Estimated by a model fitted to DFT

Task: estimate the estimated HSE06 result for the S_C-Na_i pair in 4H-SiC.
Answer: fixed-charge binding energy (q = +3) -0.91 eV

Q: What does ML-estimated HSE06 give for the Cu_In substitutional defect paired with Ga on the P sublattice at nearest-neighbour distance in ZB InP?
A: The binding energy of the complex formed via Cu_In(-2) + Ga_P(+1) → Cu_In–Ga_P(-1) is 1.37 eV.

Q: What does ML-predicted HSE06 give for a nearest-neighbor pair of W on the In site and Hf on the Ga site in InGaZnO4 in P2/m (an ordered alloy)?
A: The neutral complex dissociation energy is -0.13 eV.

Task: estimate the estimated HSE06 result for a nearest-neighbor pair of a La atom occupying a Zr site and a Fe atom occupying a Zr site in monoclinic ZrO2.
Answer: energy released by the reaction Fe_Zr(+1) + La_Zr(-1) → Fe_Zr–La_Zr(0) 0.74 eV

Q: What does ML-HSE06 give for Mg replacing an Y atom paired with an O interstitial in cubic Y2O3 in Ia-3?
A: The defect-pair binding energy for Mg_Y(-1) + O_i(0) → Mg_Y–O_i(-1) is 0.43 eV.

Q: What does estimated HSE06 give for Sb on the Ge site next to a N atom at an interstitial site in Ge-I?
A: The complex binding energy for total charge 0 is 0.57 eV.

Task: estimate the ML-estimated HSE06 result for an extra H atom between lattice sites and the Cu interstitial side by side in Si-I.
Answer: energy gain upon Cu_i(+1) + H_i(+1) → Cu_i–H_i(+2) -0.21 eV

Task: estimate the ML-estimated HSE06 result for a nearest-neighbor pair of an extra, interstitial sodium atom and a zirconium atom occupying a gallium site in β-Ga2O3.
Answer: binding energy for all-neutral constituents -0.34 eV

Q: What does estimated HSE06 give for a F interstitial paired with interstitial Na in diamond?
A: The binding energy at E_F = mid-gap is 1.62 eV.

Task: estimate the ML-predicted HSE06 result for a vacancy of Al next to interstitial Fe in wurtzite AlN.
Answer: pair binding energy for a Fermi level at the conduction band's bottom 1.39 eV

Task: estimate the ML-predicted HSE06 result for Cl at an interstitial site next to the W_Hf substitutional defect in hafnon, HfSiO4.
Answer: charge-conserving binding energy for W_Hf(+2) + Cl_i(+1) → W_Hf–Cl_i(+3) -0.48 eV

Q: What does estimated HSE06 give for Y at a site normally held by Mg immediately neighbouring N at an interstitial site in rock-salt MgO?
A: The binding energy (positive if they attract) (Fermi level at the valence band's top) is -1.16 eV.

Task: estimate the surrogate HSE06 result for the nearest-neighbour pair of an extra Zr atom between lattice sites and the Ta-on-Hf substitution in HfZrO4 in Pc (an ordered alloy).
Answer: binding energy (attraction positive) for Ta_Hf(+1) + Zr_i(+4) → Ta_Hf–Zr_i(+5) -0.14 eV

Q: What does ML-HSE06 give for Li on Mo's site next to a vacancy of S in bulk 2H-MoS2?
A: The binding energy (positive if they attract) (Li_Mo(-1) + v_S(0) → Li_Mo–v_S(-1)) is 1.55 eV.

Task: estimate the ML-HSE06 result for a complex of an extra, interstitial iron atom and a nitrogen interstitial in monoclinic HfO2.
Answer: binding energy for all-neutral constituents 1.96 eV

Q: What does ML-estimated HSE06 give for substitutional S on the O sublattice paired with a N atom at an interstitial site in rutile TiO2?
A: The binding energy of the complex formed via S_O(0) + N_i(+1) → S_O–N_i(+1) is 0.22 eV.